At the ML-r2SCAN+rVV10 level, BaSiAs₂ (space group I4̄2d, No. 122) (remark: without LO-TO splitting) shows a highest optical phonon frequency at Γ of 397 cm⁻¹.

At the ML-r2SCAN level, Mn₃NbIn₈C₂ (space group R3̄m, No. 166) (remark: without LO-TO splitting) shows a highest optical phonon frequency at Γ of 606 cm⁻¹.

At the ML-r2SCAN level, Hf₄Rh₇Ge₆ (space group Im3̄m, No. 229) (remark: without LO-TO splitting) shows a highest optical phonon frequency at Γ of 267 cm⁻¹.

According to ML-HSE06+D3, NbAs (space group F4̄3m, No. 216) (remark: without LO-TO splitting) has a highest optical phonon frequency at Γ of 266 cm⁻¹.

According to ML-r2SCAN+rVV10, B₂H₉N₄KO₃S (space group P1̄, No. 2) (remark: without LO-TO splitting) has a highest optical phonon frequency at Γ of 3709 cm⁻¹.

According to ML-r2SCAN, Nb₂₁Ag₃As₂Se₄S₆ (space group C2, No. 5) (remark: without LO-TO splitting) has a highest optical phonon frequency at Γ of 384 cm⁻¹.

According to ML-r2SCAN, Mo₃O (space group Cmm2, No. 35) (remark: without LO-TO splitting) has a highest optical phonon frequency at Γ of 498 cm⁻¹.

At the ML-r2SCAN level, Gd₄Zn₄Bi₂Te₂W₂O₂₃ (space group P2₁/c, No. 14) (remark: without LO-TO splitting) shows a highest optical phonon frequency at Γ of 839 cm⁻¹.

At the ML-r2SCAN level, Bi₁₁AsF₃₆ (space group C2, No. 5) (remark: without LO-TO splitting) shows a highest optical phonon frequency at Γ of 540 cm⁻¹.

At the ML-r2SCAN+rVV10 level, Sb(SeO3)F (space group Ima2) (remark: without LO-TO splitting) shows a highest optical phonon frequency at Γ of 848 cm⁻¹.

According to ML-r2SCAN, NaNbO₃ (space group Pna2₁, No. 33) (remark: without LO-TO splitting) has a highest optical phonon frequency at Γ of 935 cm⁻¹.

According to ML-r2SCAN, Cu₂Ge₂O₄ (space group Pbam, No. 55) (remark: without LO-TO splitting) has a highest optical phonon frequency at Γ of 751 cm⁻¹.